## La2SiO5 [C2/c]
ML-r²SCAN results
maximum ωLO(Γ): 995 cm^-1

## molybdenum tetrafluoride oxide (MoOF4) [R3m, No. 160]
ML-r²SCAN results
maximum ωLO(Γ): 1041 cm^-1

## Li2O8W2Zn [P-1, No. 2]
ML-r²SCAN results
maximum ωLO(Γ): 944 cm^-1

## AgBaS3Y [Cm, No. 8]
ML-r²SCAN results
maximum ωLO(Γ): 313 cm^-1

## Ba2Co2O5 [I41/amd, No. 141]
ML-r²SCAN results
maximum ωLO(Γ): 706 cm^-1

## RaLaBS4 [P21/m]
ML-r²SCAN results
maximum ωLO(Γ): 641 cm^-1

## Ag2CaF6 [P-1, No. 2]
ML-r2SCAN+rVV10 results
maximum ωLO(Γ): 481 cm^-1

## Al2PSb [I-42d, No. 122]
ML-r2SCAN+rVV10 results
maximum ωLO(Γ): 443 cm^-1

## CaHfSe3 [Pnma, No. 62]
ML-r2SCAN+rVV10 results
maximum ωLO(Γ): 264 cm^-1

## Cs4F16Pb3 [P-1, No. 2]
ML-r²SCAN results
maximum ωLO(Γ): 551 cm^-1

## BeGeO3 [Cmcm, No. 63]
ML-r²SCAN results
maximum ωLO(Γ): 1009 cm^-1

## caesium tetrafluoroaluminate (CsAlF4) [C2/c, No. 15]
ML-r²SCAN results
maximum ωLO(Γ): 730 cm^-1

## GeOS2Sr [P212121, No. 19]
ML-r²SCAN results
maximum ωLO(Γ): 821 cm^-1

## Ag2CdCu3GeLi3S10 [Pmn21, No. 31]
ML-r²SCAN results
maximum ωLO(Γ): 424 cm^-1

## LiS2Sb [C2/c, No. 15]
ML-r²SCAN results
maximum ωLO(Γ): 344 cm^-1

## Mg3In2As4 [P42/mnm]
ML-r2SCAN+rVV10 results
maximum ωLO(Γ): 322 cm^-1

## Co4OS3 [Cm, No. 8]
ML-r2SCAN+U results
maximum ωLO(Γ): 517 cm^-1

## Ba3C5F2La2O15 [C2/m, No. 12]
ML-r²SCAN results
maximum ωLO(Γ): 1599 cm^-1

## Na2TiBr6 [Fm-3m]
ML-r2SCAN+rVV10 results
maximum ωLO(Γ): 307 cm^-1

## LiO8Ta3 [P21/c, No. 14]
ML-r²SCAN results
maximum ωLO(Γ): 935 cm^-1

## AsIn3O7 [R3m, No. 160]
ML-r²SCAN results
maximum ωLO(Γ): 915 cm^-1

## K2PrSe4Sm [I4/m, No. 87]
ML-r2SCAN+rVV10 results
maximum ωLO(Γ): 207 cm^-1

## HP3Sr5 [P63/mcm, No. 193]
ML-r2SCAN+rVV10 results
maximum ωLO(Γ): 735 cm^-1

## AsSeSn [Pnna, No. 52]
ML-r2SCAN+rVV10 results
maximum ωLO(Γ): 260 cm^-1